Estimates, from a fitted model

Columns: ML-estimated Debye temperature [kelvins]; ML-estimated volume per atom [Å³ per atom]; ML-estimated highest phonon frequency ω_max [cm⁻¹]; ML-estimated total thermal conductivity [W/mK]
Cu$_2$ZrAl | 344 14.9 273 38.2
NbPPd2 | 252 14.6 368 8.0
Al$_4$Ti$_2$Sc | 553 17.0 358 25.7
Ba$_{0.15}$Sn$_{0.85}$Te$_{0.9}$ | 187 33 97.5 0.93
Pt$_2$Tm$_2$Cs | 153 27 189 10.6
Nb$_{0.7}$Mo$_{0.3}$B$_2$ | 826 8.8 832 66
Cu$_{0.9}$O$_{0.1}$ | 323 11.7 341 76
SiIrO4 | 519 10.2 973 17.1
PtPrSb | 228 24 163 3.41
PrFeGe3 | 302 18.5 291 11.1
BTe2Pd3 | 179 17.9 602 13.2
Sr$_5$As$_2$Se$_4$S$_4$ | 233 27 348 1.01
SnGdGa$_2$ | 249 22 196 19.8
K2ReAg2F8 | 213 15.9 570 0.61
CuPr₂TeS₂ | 259 24 278 0.96
LaGe$_{13}$ | 300 21 262 14.1